However they are worded, all statements below give machine-learned estimates of the named method's results, not calculations or measurements. Some random noise has been added.

As for interstitial Cl with Ni at a site normally held by Zn as its nearest neighbour in zinc-blende ZnS, the binding energy (neutral pair relative to its separate neutral parts, positive if bound) with surrogate HSE06 comes out at 3.0 eV.
With the surrogate HSE06 functional, the neutral-pair binding energy (positive when the pair is more stable than its separate neutral parts) for the nearest-neighbour pair of an added Cr atom on top of the layer and the Li adatom in monolayer MoS2 works out to 1.90 eV.
Q: What is the surrogate HSE06 neutral binding energy (referenced to the two isolated neutral defects, positive if pairing is favoured) for the nearest-neighbour pair of In on the Si sublattice and a single Cd atom replacing Si in silicon? A: 0.51 eV.
Result for P substituting for Si at the junction of PdCu3 (relaxed from COD 5910109) and Si(111) (remark: an idealized interface), surrogate r2SCAN level, interfacial segregation energy (energy at the preferred interface site, taking the semiconductor interior as zero): -0.9 eV.
What does surrogate HSE06 give for the pairwise binding energy of a single Cr atom replacing Ga and P on the Ga sublattice in adjacent positions in the zinc-blende GaAs lattice (remark: all defects neutral)? 0.7 eV.
Result for the In_Si substitutional defect located at the Si(001)/Sc (hcp) boundary (remark: an idealized interface), surrogate r2SCAN level, best-site segregation energy: -1.99 eV.
Going by surrogate r2SCAN+rVV10, the relaxed film-substrate work of separation for Cr(110)/NiGe(210) (MnP structure) with 0.50 ML of Si between film and substrate (remark: this method has passed no lab check, and failed one on pairs that react) should be 2.3 J/m2.
Surrogate HSE06 puts the neutral complex binding energy for one Si atom in place of a host Mo atom paired with the Au-on-Mo substitution at nearest-neighbour distance in monolayer MoSe2 at 1.5 eV.
With exchange and correlation described by surrogate r2SCAN+rVV10, the separation energy per unit area (after relaxation, impurity kept on the side that minimizes the energy) for a film of Cu(111) on LiF(110) (rock salt structure) with B at 2.7 atoms per nm² at the interface (remark: this method failed a lab check: a work of adhesion's change between two substrates) is about 0.8 J/m².
The surrogate r2SCAN result for the segregation energy per dopant atom of interstitial H sitting between the Ru2Si (Co2Si type) film and the Ge(110) surface (remark: an idealized interface) is -1.4 eV.
The surrogate r2SCAN impurity-modified work of separation for Sr-ended orthorhombic perovskite-type SrHfO3(101) coated with Co(0001), with Cr impurities at 6.0e14 cm⁻² at the boundary (remark: not checked against measurements) is 2.08 J/m².
The short answer is that the surrogate r2SCAN dopant segregation energy for the Ag_i defect at the Ge(110) face beneath a layer of Rh (remark: an idealized interface) is about -2.0 eV.
When a pair of adjacent defects in zinc-blende CdTe comprising the Cd monovacancy and Hf at a site normally held by Cd is treated with surrogate HSE06, the neutral-pair binding energy (positive when the pair is more stable than its separate neutral parts) is 1.9 eV.
Checked the surrogate r2SCAN+rVV10 relaxed adhesion energy (work per area to split the interface, minimized over which surface keeps the impurity) for the TiN(001)/NiSi2(110) (fluorite structure) interface with H at a dose of 1.3e15 cm^-2 (remark: this method has passed no lab check, and failed one on pairs that react) and got 0.7 J/m².
Result for the Be_Si substitutional defect placed at the Pt2Si (ThH2 type)-on-SiGe(001) interface (remark: an idealized interface), surrogate r2SCAN level, interfacial segregation energy: about -1.1 eV.
For the P-on-Ge substitution at the interface between NiSi (MnP type) and Ge(001) (remark: an idealized interface), the best-site segregation energy (interface minus semiconductor interior) expected from surrogate r2SCAN is -1.4 eV.
The predicted dopant segregation energy (best interface site relative to the semiconductor interior, negative if the interface is preferred) for the Ta/SiGe(110) heterointerface hosting interstitial C (remark: an idealized interface), using surrogate r2SCAN, is -2.93 eV.
